Estimates for ideal, clean interfaces

film of PtIn2(111) on β-W(111); ML-predicted r2SCAN+rVV10; work of separation 3.37 J/m^2
film of YSi(010) on ZrNi3(10-10); ML-predicted r2SCAN+rVV10; work of separation 3.29 J/m^2
film of TiSb2(101) on hexagonal GaN(11-20); ML-predicted r2SCAN+rVV10 (remark: this method failed a lab check: work of separation); work of separation 1.54 J/m^2
film of Yb(111) on TiSi(110); ML-predicted r2SCAN+rVV10; work of separation 2.12 J/m^2